Estimates from a network trained on simulations for materials that may not exist

Calculations on CaSc4Zn5Ga4N5 in R-3m with ML-r2SCAN yield a formation energy from the elements of -1.00 eV/atom.
Calculations on antiperovskite CoNi3N with ML-r2SCAN yield a formation energy from the elements of 0.09 eV/atom.